Estimated by a model fitted to DFT

ML-estimated r2SCAN run on SiC, vacancy-assisted Ta on Si sites (with V_Si) with charge -1, 3C finished: long-range migration barrier = 4.1 eV
ML-predicted r2SCAN run on bixbyite Y2O3, Co_i^0 finished: migration barrier = 0.83 eV
ML-predicted r2SCAN run on In2O3 (Ia-3), Cl(O) diffusing via V(O) in the +1 charge state, bixbyite finished: diffusion barrier = 2.69 eV
ML-HSE06 run on ZrO2, Au atom at an interstitial site in charge state +1, monoclinic finished: migration barrier = 2.04 eV
estimated r2SCAN run on monoclinic HfO2, interstitial N atoms with charge -1 finished: hopping barrier for long-range diffusion = 1.99 eV
ML-r2SCAN run on WSe2 (P63/mmc), interstitial Mo carrying total charge +1, bulk 2H finished: migration barrier = 1.13 eV
ML-HSE06 run on Al2O3, 0 state of interstitial Ta atoms, corundum finished: rate-limiting migration barrier = 2.13 eV
ML-predicted r2SCAN run on YF3 (Pnma), +2 state of Fe_i, orthorhombic finished: hopping barrier for long-range diffusion = 1.52 eV
ML-estimated r2SCAN run on fluorite CaF2, +3 state of Cr atom at an interstitial site finished: diffusion barrier = 2.58 eV
ML-estimated r2SCAN run on wurtzite AlN, vanadium hopping between interstitial positions, q=0 finished: migration barrier = 1.88 eV
ML-r2SCAN run on GeO2, P atom at an interstitial site with charge +1, α-quartz finished: migration barrier = 1.3 eV
ML-estimated HSE06 run on zinc-blende BAs, Hf on the B site paired with a B vacancy in the -2 charge state finished: migration barrier = 3.81 eV
ML-predicted HSE06 run on In0.5Ga0.5As, with In and Ga in alternate (001) planes (the real alloy is mostly random), interstitial Pd atoms in the +2 charge state finished: rate-limiting migration barrier = 0.59 eV
surrogate r2SCAN run on ZnTe (F-43m), Au in interstitial configuration in charge state +1, zinc-blende finished: migration barrier = 0.38 eV
surrogate r2SCAN run on HfSiO4 (I41/amd), W migration by the interstitial mechanism, zircon-type, charge 0 finished: migration barrier = 1.02 eV
surrogate r2SCAN run on TaN (P-6m2), Cu_N with a neighbouring V_N, WC-type finished: diffusion barrier = 4.69 eV